README: all listed values are machine-learned estimates of what the stated method would give and should not be cited as calculations or measurements. Some random noise has been added.

As for a pair of adjacent defects in SiGe, ordered as zinc blende (the real alloy is random) comprising an extra Na atom between lattice sites and an extra Cr atom between lattice sites, the binding energy (drop in energy from two distant neutral defects to one neutral pair) with estimated HSE06 comes out at 0.79 eV.
The table lists the estimated r2SCAN impurity-modified work of separation for Ta(110) on Ti-ended Mn5Si3-type Ti5Si3(0001) with 1.3e15 atoms/cm² of B between them (remark: not checked against measurements) as 5.00 J/m2.
The bulk-to-interface transfer energy (dopant energy at the best interface site minus that in the semiconductor) for the Sn_Si substitutional defect at the interface of Si(110) with an overlayer of EuSi2 (remark: an idealized interface), according to estimated r2SCAN, is -0.8 eV.
What does estimated HSE06 give for the binding energy of one Br atom in place of a host O atom directly beside an interstitial Cu atom in β-Ga2O3 (remark: all defects neutral)? -0.9 eV.
The estimated r2SCAN number for the interfacial work of separation of a layer of NiAl(110) on a substrate of rock salt-type TaN(110) with 6.1 atoms of Mg per square nanometre sandwiched between them (remark: not checked against measurements) is 1.9 J/m².
For a system consisting of a vacancy with four B on neighbouring lattice sites in germanium with the Na interstitial attached, the estimated HSE06 trapping energy (energy released when the neutral cluster binds one more neutral interstitial) is 2.7 eV.
At the estimated r2SCAN level, the dopant segregation energy (best interface site relative to the semiconductor interior, negative if the interface is preferred) for the Ti3Ga (relaxed from COD 1523233)/Si(111) heterointerface hosting interstitial Co (remark: an idealized interface) is -2.5 eV.
Entry for a defect pair in BN (F-43m) with the Be-on-B substitution next to a single Mn atom replacing B (remark: all defects neutral): estimated HSE06 binding energy = 1.11 eV.
We consider a layer of Ta(110) on a substrate of tetragonal zirconia-type HfO2(001) with 5.2 C atoms per square nanometre sandwiched between them (remark: not checked against measurements), for which the estimated r2SCAN relaxed work of separation (cost per unit area of detaching the film, with the impurity on the more favourable face) is 1.3 J/m².
We report the estimated HSE06 binding energy (separated minus paired, all defects neutral) for the Bi_O substitutional defect as a nearest neighbour of Nb at a site normally held by Y in Y2O3 as 3.6 eV.
The estimated HSE06 value of the binding energy (separated minus paired, all defects neutral) for a complex of the H-on-Sb substitution and the vanadium-on-Ga substitution at nearest-neighbour separation in GaSb (F-43m) is 1.3 eV.
We consider the Cl_O substitutional defect directly beside substitutional N on the O site in TiO2 (I41/amd), for which the estimated HSE06 binding energy (neutral pair relative to its separate neutral parts, positive if bound) is 2.68 eV.
Estimated r2SCAN | the Al_Si substitutional defect at the plane of contact between BaSi and Si(001) (remark: an idealized interface) | bulk-to-interface segregation energy | -1.2 eV
Question: For an added Ta atom on top of the layer immediately neighbouring Mn occupying one Te site in monolayer MoTe2, what is the pair binding energy (neutral charge states, negative if unbound) in estimated HSE06? Answer: 2.0 eV.
With the estimated HSE06 functional, the association energy (energy released on pairing, with all species neutral) for interstitial Cr and one Nb atom in an interstitial position in adjacent positions in the zinc-blende ZnTe lattice works out to 2.4 eV.
With estimated HSE06, the complex binding energy (sum of the two neutral formation energies minus that of the neutral pair) for an extra S atom between lattice sites as a nearest neighbour of an interstitial O atom in monoclinic ZrO2 is about 0.9 eV.
The predicted best-site segregation energy (interface minus semiconductor interior) for one Fe atom in an interstitial position at the LaGa2 (relaxed from COD 8101139)/Ge(001) interface (remark: an idealized interface), using estimated r2SCAN, is about -1.9 eV.
